According to ML-r2SCAN shifted to the HSE06 gap, sodium hexafluorostannate in P$\bar{3}$m1 has an estimated absorption onset relative to the band gap of 0.204 eV.
According to ML-r2SCAN shifted to the HSE06 gap, ordered Cs$_{1.5}$Na$_{0.5}$CuBr$_{3}$ in P2$_{1}$/m has an estimated absorption onset relative to the band gap of 0.279 eV.
According to ML-r2SCAN shifted to the HSE06 gap, CaMgPoF$_{8}$ in P2$_{1}$/c has an estimated absorption onset relative to the band gap of 0.094 eV.
At the ML-r2SCAN shifted to the HSE06 gap level, CaBe5N4 in Pm shows an estimated absorption onset relative to the band gap of 0.767 eV.
At the ML-r2SCAN+rVV10 shifted to the HSE06 gap level, BiGaTe3 in P21/m shows an estimated absorption onset relative to the band gap of 0.494 eV.
At the ML-r2SCAN shifted to the HSE06 gap level, CsW(SeO$_{4}$)$_{2}$ in P2$_{1}$/c shows an estimated absorption onset relative to the band gap of 0.104 eV.
According to ML-r2SCAN shifted to the HSE06 gap, Cs$_{2}$Li$_{2}$ThO$_{4}$ in C2/m has an estimated absorption onset relative to the band gap of 0.358 eV.
At the ML-r2SCAN shifted to the HSE06 gap level, LaInF$_{6}$ in P4$_{2}$/m shows an estimated absorption onset relative to the band gap of 0.285 eV.
According to ML-r2SCAN shifted to the HSE06 gap, CaCrMg$_{14}$O$_{16}$ in Pmn2$_{1}$ has an estimated absorption onset relative to the band gap of 0.404 eV.
At the ML-r2SCAN shifted to the HSE06 gap level, LiHfAgTe3 in Pbca shows an estimated absorption onset relative to the band gap of 0.181 eV.
At the ML-r2SCAN shifted to the HSE06 gap+SOC level, CsKCuBi in Amm2 shows an estimated absorption onset relative to the band gap of 0.310 eV.
According to ML-r2SCAN+rVV10 shifted to the HSE06 gap, BaNaScSe$_{3}$ in Cmcm has an estimated absorption onset relative to the band gap of 0.464 eV.
At the ML-r2SCAN shifted to the HSE06 gap level, GdMnBiPO8 in P-1 shows an estimated absorption onset relative to the band gap of 0.139 eV.
At the ML-r2SCAN shifted to the HSE06 gap level, ordered Sr$_{0.25}$Ca$_{0.75}$Ti$_{2}$O$_{5}$ in C2 shows an estimated absorption onset relative to the band gap of 0.173 eV.
According to ML-r2SCAN shifted to the HSE06 gap+SOC, AgBiSSe in P63mc has an estimated absorption onset relative to the band gap of 0.142 eV.
According to ML-r2SCAN shifted to the HSE06 gap, Mg3AlN3 in P21/c has an estimated absorption onset relative to the band gap of 0.089 eV.
According to ML-r2SCAN+rVV10 shifted to the HSE06 gap, Sr4SbPO in I4mm has an estimated absorption onset relative to the band gap of 0.065 eV.
According to ML-r2SCAN+U shifted to the HSE06 gap, LaCoTeO6 in P-31c has an estimated absorption onset relative to the band gap of 0.074 eV.
According to ML-r2SCAN+rVV10 shifted to the HSE06 gap, Ba$_{2}$SrMg$_{3}$Po$_{3}$Te$_{3}$ in P$\bar{1}$ has an estimated absorption onset relative to the band gap of 0.330 eV.
According to ML-r2SCAN+rVV10 shifted to the HSE06 gap, ordered Ba$_{1.5}$Ca$_{0.5}$PCl in P$\bar{1}$ has an estimated absorption onset relative to the band gap of 0.071 eV.
According to ML-r2SCAN shifted to the HSE06 gap, Ba1 F1 Mg1 O4 V1 in C2/c, monoclinic has an estimated absorption onset relative to the band gap of 0.109 eV.
At the ML-r2SCAN shifted to the HSE06 gap level, ordered Ba$_{0.5}$Ca$_{0.5}$YbYS$_{4}$ in Fd$\bar{3}$m shows an estimated absorption onset relative to the band gap of 0.061 eV.
According to ML-r2SCAN+rVV10 shifted to the HSE06 gap, KNaIn2Br8 in I-4m2 has an estimated absorption onset relative to the band gap of 0.044 eV.
According to ML-r2SCAN+rVV10 shifted to the HSE06 gap, Pb2TiF8 in P-1 has an estimated absorption onset relative to the band gap of 0.107 eV.